Rough figures, taken from calculations and perturbed at random

Within approximate r2SCAN, Sb(As) diffusing via V(As) [-1] in AlAs (zinc-blende) is found to have a migration barrier (in all three dimensions) of 2.97 eV.
Within approximate HSE06, Br_int, q = +1 in LiTaO3 (space group R3c) (rhombohedral) is found to have a hopping barrier for long-range diffusion (along [1 2 -1]) of 1.48 eV.
Within approximate r2SCAN, the Zn interstitial [0] in WS2 (space group P63/mmc) (bulk 2H) is found to have an energy barrier for diffusion (excluding formation) (within the (0 0 1) plane) of 1.52 eV.
Within approximate r2SCAN, Si(Zn) diffusing via V(Zn) in the 0 charge state in wurtzite ZnO is found to have a migration barrier (within the (0 0 1) plane) of 2.23 eV.
Within approximate r2SCAN, Br atom at an interstitial site in the -1 charge state in litharge-type SnO (remark: The lowest form's or the saddle's largest moves, in the smaller cell and then in HSE06, add up to over 0.8 Å, so HSE06's value is less sure) is found to have a migration barrier (within the (0 0 1) plane) of 0.39 eV.
The interstitial Sn atom, q = +4 in HfSiO4 (zircon-type) was studied in approximate HSE06, where its migration barrier (along [0 0 1]) equals 1.48 eV.
Within approximate r2SCAN, the Mo interstitial carrying total charge +2 in LaAlO3 (rhombohedral, unpaired electrons: 4) (remark: If the spin changes on the way, to 2 unpaired electrons, the barrier in r2SCAN could be as low as 0.89 eV; If the spin changes on the way, to 2 unpaired electrons, the barrier in HSE06 could be as low as 0.89 eV; If the spin changes on the way, to 0 unpaired electrons, the barrier in r2SCAN in the smaller cell could be as low as 1.03 eV; In r2SCAN, in the smaller cell, this record's own spin lies at only 1.24 eV at the highest saddle of the path with 0 unpaired electrons) is found to have a migration enthalpy (in all three dimensions) of 2.17 eV.
Within approximate r2SCAN, Ni_int in charge state +2 in ZrSiO4 (zircon-type, unpaired electrons: 2) is found to have a migration barrier (along [0 0 1]) of 0.96 eV.
The -1 state of diffusing H interstitials in YOF (space group R-3m) (rhombohedral) was studied in approximate r2SCAN, where its kinetic barrier to long-range diffusion (in all three dimensions) equals 0.95 eV.
Ti_i, q = +4 in Y3Al5O12 (garnet) was studied in approximate r2SCAN (remark: In r2SCAN a form with the displaced host atom further from the guest, or the host further rearranged, lies up to 0.2 eV below the lowest compact form), where its migration energy (in all three dimensions) equals 1.67 eV.
Within approximate HSE06, interstitial C diffusion in Y2O3 (space group Ia-3) (bixbyite, charge +4) is found to have a kinetic barrier to long-range diffusion (in all three dimensions) of 1.75 eV.
Within approximate r2SCAN, N on O moving with a neighbouring V_O with charge +1 in quartz-type GeO2 (remark: r2SCAN's barrier changed by -0.34 eV from the smaller supercell to the larger, so it may not be converged in the cell's size; In r2SCAN a form with the empty site further from the guest, or the host further rearranged, lies up to 1.4 eV below the lowest compact form; The r2SCAN search in 243 sites also met a path whose top is at only about 2.0 eV) is found to have an activation energy for migration (in all three dimensions) of 2.95 eV.
Vacancy-mediated In_Ga (V_Ga partner) with charge -3 in GaN (space group P63mc) (wurtzite) was studied in approximate r2SCAN, where its long-range migration barrier (within the (0 0 1) plane) equals 2.27 eV.
B on interstitial sites in charge state -1 in AlN (space group P63mc) (wurtzite, unpaired electrons: 2) was studied in approximate r2SCAN (remark: If the spin changes on the way, to 0 unpaired electrons, the barrier in r2SCAN could be as low as 0.70 eV; In HSE06 the form with 0 unpaired electrons is 0.08 eV lower, and its own barrier is 0.64 eV), where its migration energy (within the (0 0 1) plane) equals 1.67 eV.
Sn migration by the interstitial mechanism in InP (space group F-43m) (zinc-blende, charge +2) was studied in approximate r2SCAN, where its migration barrier (in all three dimensions) equals 0.72 eV.
Within approximate r2SCAN, W_Zr–V_Zr pair in ZrN (space group Fm-3m) (rock-salt) (remark: The lowest form has the vacancy as far from the guest as the definition allows, so they may repel, and be kept together only by the definition) is found to have a long-range migration barrier (in all three dimensions) of 3.8 eV.
Within approximate HSE06, N substituting S and migrating via a S vacancy, q = -1 in zinc-blende ZnS (remark: The lowest form's or the saddle's largest moves, in the smaller cell and then in HSE06, add up to over 0.8 Å, so HSE06's value is less sure) is found to have a diffusion barrier (in all three dimensions) of 3.28 eV.
Ni in interstitial configuration [+2] in Sc2O3 (space group Ia-3) (bixbyite, unpaired electrons: 2) was studied in approximate r2SCAN, where its migration barrier (in all three dimensions) equals 1.79 eV.
Si interstitial carrying total charge +2 in BAs (zinc-blende) was studied in approximate HSE06 (remark: In r2SCAN a form with the displaced host atom further from the guest, or the host further rearranged, lies up to 0.8 eV below the lowest compact form), where its kinetic barrier to long-range diffusion (in all three dimensions) equals 1.37 eV.
Within approximate r2SCAN, Si_Al bound to a nearest-neighbour Al vacancy with charge -2 in Al2O3 (θ-phase) is found to have a migration barrier (along [0 1 0]) of 3.4 eV.
Within approximate HSE06, F_O bound to a nearest-neighbour O vacancy in charge state +3 in ZrO2 (tetragonal) (remark: The guest and the vacancy have formal charges of one sign, so they may repel, and be kept together only by the definition) is found to have an energy barrier for diffusion (excluding formation) (within the (0 0 1) plane) of 0.24 eV.
Ta hopping via vacancies in TiO2 (space group I41/amd) (anatase, on Ti's site, paired with a vacancy of Ti, charge -3) was studied in approximate r2SCAN (remark: The r2SCAN search in 96 sites also met a path whose top is at only about 2.3 eV), where its migration barrier (along [1 0 0]) equals 3.02 eV.